Surrogate-model predictions for real and hypothetical materials (not first-principles results).

- YF3 (001) (β-YF3 type)–TiN (001) interface: ML-r2SCAN+rVV10 with HSE06 band edges n-type Schottky barrier 2.9 eV
- Ca-terminated CaZrO3 (010) (orthorhombic perovskite type)–CuAu (101) interface: ML-r2SCAN+rVV10 with HSE06 band edges n-type Schottky barrier 2.5 eV
- AlF3 (01−12) (rhombohedral trifluoride type)–Ir (111) interface: ML-r2SCAN+rVV10 with HSE06 band edges n-type Schottky barrier 2.4 eV
- ZrO2 (001) (baddeleyite structure)–Cd (0001) interface: ML-r2SCAN+rVV10 with HSE06 band edges n-type Schottky barrier 0.9 eV
- La-terminated La2SiO5 (010) (X1 oxyorthosilicate type)–Ir (111) interface: ML-r2SCAN+rVV10 with HSE06 band edges n-type Schottky barrier 3.1 eV
- CaO (110) (rock salt type)–Ir (111) interface: ML-r2SCAN+rVV10 with HSE06 band edges n-type Schottky barrier 2.6 eV
- Sb(0001) on CuAlO2(01−12) (delafossite structure): ML-r2SCAN+rVV10 with HSE06 band edges n-type Schottky barrier 1.9 eV
- GeO2 (0001) (quartz structure)–K (110) interface: ML-r2SCAN+rVV10 with HSE06 band edges n-type Schottky barrier 0.1 eV
- ZrO2 (210) (polar orthorhombic hafnia structure)–Bi (0001) interface: ML-r2SCAN+rVV10 with HSE06 band edges n-type Schottky barrier 2.2 eV
- LiCl (001) (rock salt type)–Re (0001) interface: ML-r2SCAN+rVV10 with HSE06 band edges n-type Schottky barrier 3.9 eV
- WO3 (−101) (monoclinic tungsten trioxide type)–Ir (001) interface: ML-r2SCAN+rVV10 with HSE06 band edges n-type Schottky barrier 0.1 eV
- LaInO3 (001) (orthorhombic perovskite type)–CuAu (101) interface: ML-r2SCAN+rVV10 with HSE06 band edges n-type Schottky barrier 1.9 eV
- Pt(111) on SrF2(111) (fluorite structure): ML-r2SCAN+rVV10 with HSE06 band edges n-type Schottky barrier 4.7 eV
- LaInO3 (100) (orthorhombic perovskite type)–Ta (110) interface: ML-r2SCAN+rVV10 with HSE06 band edges n-type Schottky barrier 0.7 eV
- MgF2 (110) (rutile type)–Sn (100) interface: ML-r2SCAN+rVV10 with HSE06 band edges n-type Schottky barrier 2.6 eV
- Re(0001) on CaO(001) (rock salt structure): ML-r2SCAN+rVV10 with HSE06 band edges n-type Schottky barrier 2.5 eV
- ZnWO4 (010) (wolframite type)–TiAl (101) interface: ML-r2SCAN+rVV10 with HSE06 band edges n-type Schottky barrier 0.4 eV
- Mo(110) on PbWO4(101) (scheelite structure): ML-r2SCAN+rVV10 with HSE06 band edges n-type Schottky barrier 1.4 eV
- Zr(0001) on Sr-ended SrHfO3(010) (orthorhombic perovskite structure): ML-r2SCAN+rVV10 with HSE06 band edges n-type Schottky barrier 1.2 eV
- GaN (10−10) (wurtzite type)–K (110) interface: ML-r2SCAN+rVV10 with HSE06 band edges n-type Schottky barrier 0.8 eV
- In2O3 (0001) (corundum structure)–Bi (0001) interface: ML-r2SCAN+rVV10 with HSE06 band edges n-type Schottky barrier 0.0 eV
- HfO2 (−111) (baddeleyite structure)–Zn (0001) interface: ML-r2SCAN+rVV10 with HSE06 band edges n-type Schottky barrier 1.6 eV
- Sc(0001) on NaTaO3(010) (orthorhombic perovskite structure): ML-r2SCAN+rVV10 with HSE06 band edges n-type Schottky barrier 0.0 eV
- Na2O (110) (antifluorite type)–NiAl (110) interface: ML-r2SCAN+rVV10 with HSE06 band edges n-type Schottky barrier 0.3 eV